Surrogate-model predictions

At the ML-predicted HSE06 level, the N_O-C_i pair in m-ZrO2 shows a reaction energy gain for N_O(-1) + C_i(+1) → N_O–C_i(0) of 1.16 eV.
At the ML-predicted HSE06 level, B on In's site next to W on In's site in bixbyite In2O3 shows a binding energy at E_F = the host's own trapped hole's level of 0.08 eV.
At the ML-estimated HSE06 level, Al at a Ga site next to P in place of one O atom in β-Ga2O3 (remark: shallow levels aren't counted) shows a transition level below conduction band (+5/+3) of 2.76 eV.
At the surrogate HSE06 level, the nearest-neighbour pair of K on the Zr sublattice and Be occupying one Hf site in HfZrO4 in Pc (an ordered alloy) (remark: shallow levels aren't counted) shows a transition level above valence band (0/-1) of 1.17 eV.
At the ML-estimated HSE06 level, the Mg_Hf-P_Hf pair in monoclinic HfO2 (remark: shallow levels aren't counted) shows a location of ε(+1/-1) above the valence band edge of 1.33 eV.
According to ML-estimated r2SCAN, migration of interstitial bismuth in SnO2 in P42/mnm (rutile, charge +3) has a migration barrier of 1.49 eV.
According to surrogate HSE06, the first-neighbour pair formed by interstitial Cu and one Sn atom in place of a host Ga atom in cubic GaAs has an association energy for Sn_Ga(+1) + Cu_i(-1) → Sn_Ga–Cu_i(0) of 0.5 eV.
According to surrogate r2SCAN, the interstitial As atom carrying total charge +3 in Si in Fd-3m (diamond-cubic) has a kinetic barrier to long-range diffusion of 1.37 eV.
According to ML-HSE06, one Co atom in an interstitial position next to a single S atom replacing C in 3C-SiC (remark: shallow levels aren't counted) has a ε(+3/+2) referenced to the valence band edge of 1.8 eV.
At the surrogate r2SCAN level, Pt migration by the interstitial mechanism in ZnO in P63mc (wurtzite, charge +3) shows a migration barrier of 1.17 eV.
At the estimated HSE06 level, the nearest-neighbour pair of the Fe interstitial and substitutional F on the N site in wurtzite GaN shows a binding energy (Fermi level at the valence band's top) of -2.06 eV.
At the ML-predicted HSE06 level, a complex of substitutional Mg on the B sublattice and a Be_i interstitial in cubic BAs (remark: shallow levels aren't counted) shows a 0/-1 level relative to the VBM of 0.18 eV.
According to surrogate HSE06, titanium substituting for yttrium next to a F_i interstitial in bixbyite Y2O3 (remark: shallow levels aren't counted) has a +1/0 level, VBM-referenced of 1 eV.
According to surrogate HSE06, iron at a gallium site next to sulfur on the phosphorus site in zinc-blende GaP has a complex binding energy, Fe_Ga(-1) + S_P(+1) → Fe_Ga–S_P(0) of 0.78 eV.
According to surrogate HSE06, P on O's site next to interstitial C in θ-Al2O3 has a binding energy of the pair in charge state -3 of -0.37 eV.
According to ML-estimated HSE06, a nearest-neighbor pair of the Si vacancy and Te on the N site in β-Si3N4 has a binding energy of the -3 complex of 4.93 eV.